Formula, Functional, Shortest interatomic distance across the interface [Å]
Fm-3m Rb2O(100) on P-43m Cu3VS4(110), ML-r2SCAN+rVV10, 1.89
TiPtSn(110)/TiO2(110) [P42/mnm] interface, ML-r2SCAN+rVV10, 1.90
KLaTe2(01-12)/BiPO4(10-10) interface, ML-r2SCAN+rVV10, 2.35
"Cr(110)/CuAl(001) interface, lattice match 4", ML-r2SCAN+rVV10, 2.43
TaB2(10-11)/Li2CeP2(0001) interface, ML-r2SCAN+rVV10, 2.10
"Ni2In3(0001)/Pt(111) interface, lattice match 2", ML-r2SCAN+rVV10, 2.58
"NdTe(100)/ZnSb2O6(100) interface, lattice match 3", ML-r2SCAN+rVV10, 2.10
Ar(100)/KPrO2(10-14) interface, ML-r2SCAN+rVV10, 3.39
SrNb4O6(001)/Zr3Ge(110) interface, ML-r2SCAN+rVV10, 2.16
TaN(10-10) [P-6m2]/Nb4AlC3(0001) interface, ML-r2SCAN+rVV10, 2.12
"TiTe2(0001)/FeSe2(010) interface, lattice match 2", ML-r2SCAN+rVV10, 3.26
ZnGeP2(100)/V2MoO8(010) interface, ML-r2SCAN+rVV10, 1.77
ScVO4(100)/Li2O(111) interface, ML-r2SCAN+rVV10, 1.89
Cu3Au(100)/BaAu2P4(001) interface, ML-r2SCAN+rVV10, 2.30
KMgF3(110)/Y3TaO7(010) interface, ML-r2SCAN+rVV10, 2.01
PbF4(001)/SnO2(100) interface, ML-r2SCAN+rVV10, 2.08
"NaF(100)/Sb2S3(101) interface, lattice match 3", ML-r2SCAN+rVV10, 2.81
"Al(111)/Y5Ge3(10-10) interface, lattice match 2", ML-r2SCAN+rVV10, 2.62
monoclinic MoO2(010)/Ga5C3N(0001) [P63/mmc] interface, ML-r2SCAN+rVV10, 1.96
Cr(100)/Bi2Ti4O11(100) interface, ML-r2SCAN+rVV10, 1.90
LaCu2(0001)/WSe2(0001) interface, ML-r2SCAN+rVV10, 2.71
ZnSe(100)/GeS2(001) interface, ML-r2SCAN+rVV10, 2.48
RhF3(0001)/KYS2(10-14) interface, ML-r2SCAN+rVV10, 2.14
"Fm-3m HfN(100) on Pca21 HfO2(110), fit 3", ML-r2SCAN+rVV10, 2.06